# Values estimated by a neural network for real and hypothetical materials

* amorphous Nb66Sr24Al10 oxynitride with 63% N: ML-r2SCAN+rVV10 (remark: a learned potential made the glass) energy of formation -1.91 eV per atom
* amorphous Zr56P27Ti17 oxide: ML-r2SCAN+rVV10 (remark: a learned potential made the glass) energy of formation -3.28 eV per atom
* amorphous Fe88B12 oxynitride with 70% N: ML-r2SCAN+rVV10 (remark: a learned potential made the glass) energy of formation -0.55 eV per atom
* amorphous Zr68La32 oxynitride with 67% N: ML-r2SCAN+rVV10 (remark: a learned potential made the glass) energy of formation -2.32 eV per atom
* Zr-La-P-Ta amorphous alloy (24 at.% La, 21 at.% P and 13 at.% Ta, balance Zr): ML-r2SCAN meta-GGA (remark: a learned potential made the glass) energy of formation -0.50 eV per atom
* amorphous Ni61Nb19B9Pt11: ML-r2SCAN meta-GGA (remark: a learned potential made the glass) energy of formation -0.17 eV per atom
* amorphous Sn49In29Ta22 oxide: ML-r2SCAN+rVV10 (remark: a learned potential made the glass) energy of formation -2.08 eV per atom
* amorphous silicon titanium yttrium oxide (Si0.6Ti0.26Y0.14O1.93): ML-r2SCAN+rVV10 (remark: a learned potential made the glass) energy of formation -3.18 eV per atom
* a-B0.447C0.553:H (6 at.% H, mass density 2.474 g cm⁻³): ML-r2SCAN+rVV10 (remark: a learned potential made the glass) energy of formation 0.38 eV per atom
* amorphous zinc tungsten indium oxide (Zn0.63W0.22In0.15O1.515): ML-r2SCAN+rVV10 (remark: a learned potential made the glass) energy of formation -1.84 eV per atom
* amorphous aluminum tantalum tellurium oxide (Al0.88Ta0.07Te0.05O1.595): ML-r2SCAN+rVV10 (remark: a learned potential made the glass) energy of formation -3.10 eV per atom
* a-AlZrHfLaON (15.5 at.% Al, 13.4 at.% Zr, 9.5 at.% Hf, 4.7 at.% La, 18.2 at.% O and 38.7 at.% N): ML-r2SCAN+rVV10 (remark: a learned potential made the glass) energy of formation -2.16 eV per atom
* amorphous tin tungsten silicon zinc oxide (Sn0.46W0.28Si0.15Zn0.11O2.17): ML-r2SCAN+rVV10 (remark: a learned potential made the glass) energy of formation -2.04 eV per atom
* amorphous lanthanum zirconium scandium oxide (La0.59Zr0.22Sc0.19O1.61): ML-r2SCAN+rVV10 (remark: a learned potential made the glass) energy of formation -3.74 eV per atom
* Zr-P-Hf amorphous alloy (16 at.% P and 10 at.% Hf, balance Zr): ML-r2SCAN meta-GGA (remark: a learned potential made the glass) energy of formation -0.41 eV per atom
* Y-Pb-Si amorphous alloy (38 at.% Pb and 24 at.% Si, balance Y): ML-r2SCAN+rVV10 (remark: a learned potential made the glass) energy of formation -0.40 eV per atom
* amorphous B43Hf40Si17 oxynitride with 22% N: ML-r2SCAN+rVV10 (remark: a learned potential made the glass) energy of formation -2.65 eV per atom
* a-In-Al-O (cation ratio In:Al = 52:48): ML-r2SCAN+rVV10 (remark: a learned potential made the glass) energy of formation -2.45 eV per atom
* a-IGTO (In:Ga:Sn = 41:33:26): ML-r2SCAN+rVV10 (remark: a learned potential made the glass) energy of formation -1.84 eV per atom
* amorphous gallium lanthanum tin oxide (Ga0.53La0.3Sn0.17O1.585): ML-r2SCAN+rVV10 (remark: a learned potential made the glass) energy of formation -2.49 eV per atom
* amorphous germanium titanium tantalum oxide (Ge0.48Ti0.27Ta0.25O2.125): ML-r2SCAN+rVV10 (remark: a learned potential made the glass) energy of formation -2.47 eV per atom
* Nb-Al amorphous alloy (11 at.% Al, balance Nb): ML-r2SCAN+rVV10 (remark: a learned potential made the glass) energy of formation 0.08 eV per atom
* a-Ge-Te-S (22 at.% Te and 20 at.% S, balance Ge): ML-r2SCAN+rVV10 (remark: a learned potential made the glass) energy of formation 0.01 eV per atom
* amorphous gallium bismuth silicon oxide (Ga0.65Bi0.27Si0.08O1.54): ML-r2SCAN+rVV10 (remark: a learned potential made the glass) energy of formation -1.91 eV per atom